amorphous C80Si13N7 at 2.041 g/cm³ | ML-r²SCAN+rVV10 (remark: a learned potential made the glass) | Young's modulus 180 GPa
amorphous Sb83Hf17 oxide | ML-r²SCAN+rVV10 (remark: a learned potential made the glass) | Young's modulus 86 GPa
amorphous Ni75Al25 | ML-r²SCAN (remark: a learned potential made the glass; the modulus is about 15% above a fully relaxed glass's) | Young's modulus 125 GPa
amorphous Co43Ni31Mo26 | ML-r²SCAN (remark: a learned potential made the glass; the modulus is about 15% above a fully relaxed glass's) | Young's modulus 160 GPa
amorphous Te$_{29}$Sb$_{25}$Ga$_{23}$La$_{23}$ | ML-r²SCAN+rVV10 (remark: a learned potential made the glass) | Young's modulus 41.5 GPa
amorphous Ga$_2$O$_3$-SiO$_2$ (29.1 mol% SiO$_2$, balance Ga$_2$O$_3$) | ML-r²SCAN+rVV10 (remark: a learned potential made the glass) | Young's modulus 101 GPa
amorphous Bi60Nb40 oxide | ML-r²SCAN+rVV10 (remark: a learned potential made the glass) | Young's modulus 55 GPa
amorphous Ga$_{50}$Se$_{40}$Al$_6$As$_4$ | ML-r²SCAN+rVV10 (remark: a learned potential made the glass) | Young's modulus 57 GPa
amorphous Ge26Se38S36 | ML-r²SCAN+rVV10 (remark: a learned potential made the glass) | Young's modulus 12.9 GPa
amorphous Zr$_{0.68}$Hf$_{0.32}$O$_{1.11}$N$_{0.6}$ | ML-r²SCAN+rVV10 (remark: a learned potential made the glass) | Young's modulus 153 GPa
amorphous Fe44La32Al24 oxide | ML-r²SCAN+rVV10 (remark: a learned potential made the glass) | Young's modulus 91 GPa
amorphous Te$_{88}$As$_6$Sn$_6$ | ML-r²SCAN+rVV10 (remark: a learned potential made the glass) | Young's modulus 20.3 GPa
amorphous ZrO$_2$-La$_2$O$_3$ (25.8 mol% La$_2$O$_3$, balance ZrO$_2$) | ML-r²SCAN+rVV10 (remark: a learned potential made the glass) | Young's modulus 108 GPa
amorphous HfO$_2$-Al$_2$O$_3$-Sc$_2$O$_3$ (18.5 mol% Al$_2$O$_3$ and 8.9 mol% Sc$_2$O$_3$, balance HfO$_2$) | ML-r²SCAN+rVV10 (remark: a learned potential made the glass) | Young's modulus 151 GPa
amorphous Sb63Zr37 oxide | ML-r²SCAN+rVV10 (remark: a learned potential made the glass) | Young's modulus 94 GPa
amorphous As$_{47}$Se$_{31}$Ta$_{22}$ | ML-r²SCAN+rVV10 (remark: a learned potential made the glass) | Young's modulus 37.9 GPa
amorphous Ti72P14Si14 oxide | ML-r²SCAN+rVV10 (remark: a learned potential made the glass) | Young's modulus 90 GPa
amorphous Sb$_{66}$P$_{18}$Se$_{12}$In$_4$ | ML-r²SCAN+rVV10 (remark: a learned potential made the glass) | Young's modulus 32.8 GPa
amorphous ZnO-SnO$_2$-K$_2$O-WO$_3$ (38.7 mol% SnO$_2$, 12.2 mol% WO$_3$ and 10.5 mol% K$_2$O, balance ZnO) | ML-r²SCAN+rVV10 (remark: a learned potential made the glass) | Young's modulus 76 GPa
amorphous Fe39Si23Al19Zr19 oxide | ML-r²SCAN+rVV10 (remark: a learned potential made the glass) | Young's modulus 99 GPa
amorphous Si50Te25S25 | ML-r²SCAN+rVV10 (remark: a learned potential made the glass) | Young's modulus 31.4 GPa
amorphous Pb52Bi26Te11Co11 oxide | ML-r²SCAN+rVV10 (remark: a learned potential made the glass) | Young's modulus 31.8 GPa
amorphous Lu$_2$O$_3$-WO$_3$ (34.7 mol% WO$_3$, balance Lu$_2$O$_3$) | ML-r²SCAN+rVV10 (remark: a learned potential made the glass) | Young's modulus 97 GPa
amorphous Ge13Si6Te81 | ML-r²SCAN+rVV10 (remark: a learned potential made the glass) | Young's modulus 18.8 GPa
amorphous Si$_{0.21}$B$_{0.34}$C$_{0.45}$ (mass density 2.709 g cm⁻³) | ML-r²SCAN+rVV10 (remark: a learned potential made the glass) | Young's modulus 320 GPa
amorphous Te$_{60}$Ge$_{25}$As$_{12}$Sb$_3$ | ML-r²SCAN+rVV10 (remark: a learned potential made the glass) | Young's modulus 21.4 GPa
amorphous Si$_{0.14}$C$_{0.71}$H$_{0.15}$ (mass density 2.944 g cm⁻³) | ML-r²SCAN+rVV10 (remark: a learned potential made the glass) | Young's modulus 401 GPa
amorphous Se$_{63}$Bi$_{13}$P$_{13}$Te$_{11}$ | ML-r²SCAN+rVV10 (remark: a learned potential made the glass) | Young's modulus 16.9 GPa
amorphous ZnO/P$_2$O$_5$/ZrO$_2$-doped SiO$_2$ (12.6 mol% ZnO, 5.3 mol% P$_2$O$_5$ and 4.2 mol% ZrO$_2$) | ML-r²SCAN+rVV10 (remark: a learned potential made the glass) | Young's modulus 61 GPa
amorphous HfO$_2$-ZrO$_2$-Al$_2$O$_3$-SiO$_2$ (28.3 mol% ZrO$_2$, 8.7 mol% Al$_2$O$_3$ and 4.3 mol% SiO$_2$, balance HfO$_2$) | ML-r²SCAN+rVV10 (remark: a learned potential made the glass) | Young's modulus 144 GPa
amorphous Hf62Ga38 oxynitride with 50% N | ML-r²SCAN+rVV10 (remark: a learned potential made the glass) | Young's modulus 148 GPa
amorphous Te$_{0.52}$Mg$_{0.48}$O$_{0.7}$N$_{0.55}$ | ML-r²SCAN+rVV10 (remark: a learned potential made the glass) | Young's modulus 64 GPa